These calculated values have been blurred a little, so none is exact

formula & space group & system & theory & remark & result \\
\hline
cuprite Cu2O & - & molybdenum hopping between interstitial positions, q=+2 & approximate DFT-r2SCAN & The search reached its limit of time before it had tried every likely hop, so a lower path is likelier than usual & migration energy (E_m) for three-dimensional transport 1.1 eV \\
fluorite-type CaF2 & - & lanthanum hopping between interstitial positions, q=+3 & approximate DFT-r2SCAN & - & migration energy (E_m) for three-dimensional transport 3.48 eV \\
monoclinic HfO2 & - & arsenic hopping between interstitial positions, q=-1 & approximate DFT-r2SCAN & - & energy barrier for migration within the (1 0 0) plane 1.38 eV \\
hcp Ti & - & gold–vacancy pair moving on the titanium sublattice & approximate DFT-r2SCAN & - & energy barrier for migration within the (0 0 1) plane 0.74 eV \\
zinc-blende ZnS & - & oxygen–vacancy pair moving on the sulfur sublattice, q=+2 & approximate DFT-r2SCAN & - & migration energy (E_m) for three-dimensional transport 2.15 eV \\
θ-Al2O3 & - & zirconium–vacancy pair moving on the aluminum sublattice, q=-2 & approximate DFT-r2SCAN & - & migration barrier height along [0 1 0] 2.4 eV \\
zinc-blende BN & - & beryllium–vacancy pair moving on the boron sublattice, q=-4 & approximate DFT-HSE06 & The guest and the vacancy have formal charges of one sign, so they may repel, and be kept together only by the definition & migration energy (E_m) for three-dimensional transport 3.52 eV \\
ZrSiO4 & I41/amd & As migration by the interstitial mechanism, zircon-type, charge +3 & approximate DFT-r2SCAN & - & migration barrier height along [0 0 1] 0.89 eV \\
4H-SiC & - & selenium–vacancy pair moving on the silicon sublattice, q=-2 & approximate DFT-r2SCAN & - & energy barrier for migration within the (0 0 1) plane 5.17 eV \\
tetragonal SrTiO3 & - & hafnium hopping between interstitial positions, q=+3, unpaired electrons: 1 & approximate DFT-r2SCAN & - & migration energy (E_m) for three-dimensional transport 2.71 eV \\
ordered zinc-blende In0.5Ga0.5As & - & bromine hopping between interstitial positions, q=+1 & approximate DFT-r2SCAN & - & energy barrier for migration within the (0 0 1) plane 0.94 eV \\
monoclinic ZrO2 & - & hafnium hopping between interstitial positions, q=+4 & approximate DFT-r2SCAN & - & migration barrier height along [1 0 0] 2.41 eV \\
ordered ferroelectric Hf0.5Zr0.5O2 & - & platinum hopping between interstitial positions, q=0 & approximate DFT-r2SCAN & - & migration barrier height along [1 0 0] 0.82 eV \\
wurtzite BeO & - & arsenic hopping between interstitial positions, q=-1 & approximate DFT-r2SCAN & - & migration energy (E_m) for three-dimensional transport 1.12 eV \\
wurtzite GaN & - & gold hopping between interstitial positions, q=+1 & approximate DFT-HSE06 & - & energy barrier for migration within the (0 0 1) plane 1.51 eV \\
fcc Ir & - & tin–vacancy pair moving on the iridium sublattice & approximate DFT-r2SCAN & - & migration energy (E_m) for three-dimensional transport 2.75 eV \\
ZnTe & F-43m & Na migration by the vacancy mechanism, zinc-blende, on Zn's site, paired with a vacancy of Zn, charge -3 & approximate DFT-r2SCAN & The guest and the vacancy have formal charges of one sign, so they may repel, and be kept together only by the definition; In r2SCAN a form with the empty site further from the guest, or the host further rearranged, lies up to 0.2 eV below the lowest compact form & migration energy (E_m) for three-dimensional transport 0.79 eV \\
YOF & R-3m & Mn migration by the interstitial mechanism, rhombohedral, charge +3, unpaired electrons: 4 & approximate DFT-r2SCAN & r2SCAN's barrier changed by +0.32 eV from the smaller supercell to the larger, so it may not be converged in the cell's size; In r2SCAN a form with the displaced host atom further from the guest, or the host further rearranged, lies up to 0.4 eV below the lowest compact form; In r2SCAN the search met a form with two or more host atoms on other elements' sites, 2.9 eV under the path's top; The r2SCAN search in 96 sites also met a path whose top is at only about 2.0 eV; The lowest form's or the saddle's largest moves, in the smaller cell and then in HSE06, add up to over 0.8 Å, so HSE06's value is less sure & energy barrier for migration within the (0 0 1) plane 2.67 eV \\
anatase TiO2 & - & tungsten hopping between interstitial positions, q=+4 & approximate DFT-r2SCAN & - & migration energy (E_m) for three-dimensional transport 2.33 eV \\
diamond-cubic Si & - & nickel hopping between interstitial positions, q=0 & approximate DFT-r2SCAN & - & migration energy (E_m) for three-dimensional transport 0.02 eV \\
W & Im-3m & Nb migration by the vacancy mechanism, bcc, on W's site, paired with a vacancy of W & approximate DFT-r2SCAN & - & migration energy (E_m) for three-dimensional transport 2.13 eV \\
zinc-blende AlAs & - & hydrogen hopping between interstitial positions, q=-1 & approximate DFT-r2SCAN & - & migration energy (E_m) for three-dimensional transport 1.46 eV \\
SnO2 & P42/mnm & Ga migration by the interstitial mechanism, rutile, charge +3 & approximate DFT-r2SCAN & - & migration barrier height along [0 0 1] 0.49 eV \\
rhombohedral LaAlO3 & - & fluorine hopping between interstitial positions, q=-1 & approximate DFT-r2SCAN & - & migration energy (E_m) for three-dimensional transport 0.26 eV \\
Y2O3 & Ia-3 & S migration by the vacancy mechanism, bixbyite, on O's site, paired with a vacancy of O, charge 0 & approximate DFT-HSE06 & At the highest saddle the closed shell isn't the lowest electronic state & migration energy (E_m) for three-dimensional transport 2.62 eV \\
β-Si3N4 & - & carbon hopping between interstitial positions, q=-2 & approximate DFT-r2SCAN & - & migration barrier height along [0 0 1] 2.15 eV \\
zinc-blende GaSb & - & copper hopping between interstitial positions, q=+1 & approximate DFT-HSE06 & - & migration energy (E_m) for three-dimensional transport 0.01 eV \\
fcc Pt & - & zinc–vacancy pair moving on the platinum sublattice & approximate DFT-r2SCAN & - & migration energy (E_m) for three-dimensional transport 0.84 eV \\
InP & F-43m & Mo migration by the interstitial mechanism, zinc-blende, charge +1, unpaired electrons: 5 & approximate DFT-HSE06 & The test that the top is a first-order saddle didn't settle & migration energy (E_m) for three-dimensional transport 1.14 eV \\
bulk 2H-MoS2 & - & ruthenium hopping between interstitial positions, q=0 & approximate DFT-HSE06 & At the highest saddle the closed shell isn't the lowest electronic state; If the spin changes on the way, to 2 unpaired electrons, the barrier in r2SCAN could be as low as 0.87 eV; If the spin changes on the way, to 2 unpaired electrons, the barrier in HSE06 could be as low as 0.78 eV & energy barrier for migration within the (0 0 1) plane 1.33 eV \\
GeO2 & P42/mnm & vanadium migration by the interstitial mechanism, rutile, charge +3, unpaired electrons: 2 & approximate DFT-r2SCAN & - & migration barrier height along [0 0 1] 0.83 eV \\
fluorite-type NiSi2 & - & cobalt–vacancy pair moving on the nickel sublattice & approximate DFT-r2SCAN & The final single points moved r2SCAN's barrier by +0.30 eV, so it depends on the k-points, or on which electronic state a run finds; In r2SCAN the search met a form with two or more host atoms on other elements' sites, 2.0 eV under the path's top; The r2SCAN search in 96 sites also met a path whose top is at only about 3.0 eV & migration energy (E_m) for three-dimensional transport 4.46 eV \\